Calculated results with some random noise added

Within approximate HSE06, a complex of substitutional Sc on the Si sublattice and an extra, interstitial H atom in 4H-SiC [P63mc] is found to have a binding energy (positive if they attract) (Sc_Si(-1) + H_i(-1) → Sc_Si–H_i(-2)) of 1.06 eV.

A vacancy on the Hf sublattice immediately neighbouring Nb on the Hf sublattice in monoclinic HfO2 was studied in approximate HSE06 (remark: Nb_Hf–v_Hf can rearrange into a lower defect; v_Hf(-4) may not be converged), where its binding energy (positive if they attract) (Nb_Hf(+1) + v_Hf(-4) → Nb_Hf–v_Hf(-3)) equals 1.34 eV.

The Al_Hf-Ti_Hf complex in HfZrO4 [Pc] (an ordered alloy) was studied in approximate HSE06 (remark: Al_Hf–Ti_Hf(+1) can rearrange into a lower defect; Al_Hf–Ti_Hf can rearrange into a lower defect; the host may rearrange around Al_Hf–Ti_Hf(+1)), where its ε(+1/0) above the valence band maximum equals 0.85 eV.

Within approximate HSE06, Zr occupying one Ga site adjacent to one C atom in place of a host O atom in β-Ga2O3 is found to have a fixed-charge binding energy (q = -1) of 0.63 eV.

Substitutional F on the O sublattice paired with S replacing an O atom in α-quartz SiO2 was studied in approximate HSE06 (remark: F_O–S_O(+1) has rearranged away from the named sites), where its E(+1/-1) − E_VBM equals 5.4 eV.

The Nb_Zr-Sc_Zr complex in monoclinic ZrO2 [P21/c] was studied in approximate HSE06, where its binding energy for all-neutral constituents equals 3.57 eV.

One O atom in place of a host N atom adjacent to an interstitial N atom in w-AlN was studied in approximate HSE06, where its neutral binding energy equals 4.15 eV.

A nearest-neighbor pair of a vacant O site and F at an O site in alpha-Al2O3 [R-3c] was studied in approximate HSE06, where its E(+2/+1) − E_VBM equals 3.83 eV.

Within approximate r2SCAN, the -2 state of Mg substituting Zn and migrating via a Zn vacancy in ZnSe (zinc-blende) is found to have an activation energy for migration (in all three dimensions) of 1.62 eV.

Within approximate HSE06, Al replacing a Ga atom paired with substitutional P on the N sublattice in wurtzite GaN is found to have a transition level above valence band (+1/0) of 0.59 eV.

N on the O site paired with Zr substituting for In in bixbyite In2O3 [Ia-3] was studied in approximate HSE06, where its binding energy at E_F = mid-gap equals -0.13 eV.

O on N's site next to interstitial H in β-Si3N4 was studied in approximate HSE06 (remark: the host may rearrange around O_N–H_i(-4); some electrons of O_N–H_i(-4) may be the host's own; O_N–H_i(-4) may not be converged; the host may rearrange around O_N(-3); some electrons of O_N(-3) may be the host's own), where its complex binding energy for total charge -4 equals -0.94 eV.